Formula & Space group & System & Theory & Remark & E$_{vac}$ − E$_{VBM}$ [eV] \\
\hline
(20$\bar{2}$5) K$_2$PdPt$_3$O$_6$ surface & R$\bar{3}$m & - & ML-r²SCAN+rVV10 & - & 3.69 \\
ScIn2VO6 & R3 & (01-12) surface & ML-r²SCAN+U+rVV10 & - & 4.62 \\
Li3Sr8Na2Si4I2Cl3 & R-3m & (10-14) surface & ML-r²SCAN+rVV10 & - & 2.54 \\
(001) LiGaO$_2$ surface & I4$_1$/amd & - & ML-r²SCAN+U+rVV10 & - & 5.72 \\
(001) ZnGeO$_3$ surface & Pmma & - & ML-r²SCAN+rVV10 & - & 7.50 \\
(1$\bar{1}$1) Sr$_8$HfZr$_7$O$_{24}$ surface & P$\bar{1}$ & - & ML-r2SCAN meta-GGA & - & 5.66 \\
InSbS3 & R-3 & (0001) surface & ML-r2SCAN meta-GGA & - & 6.08 \\
ZnTiPdO4 & Pnma & (100) surface & ML-r2SCAN meta-GGA & - & 5.28 \\
Sm$_2$O$_2$(CO$_3$) & Cmcm & (101) slab & ML-r2SCAN meta-GGA & 4f levels left out & 6.15 \\
(010) BaTi$_2$O$_5$ surface & Cmmm & - & ML-r2SCAN meta-GGA & - & 5.37 \\
(010) Sc$_4$As$_2$O$_9$ surface & Pbam & - & ML-r2SCAN meta-GGA & - & 6.25 \\
(110) La$_2$Zr$_2$O$_7$ surface & Cmc2$_1$ & - & ML-r²SCAN+rVV10 & - & 5.75 \\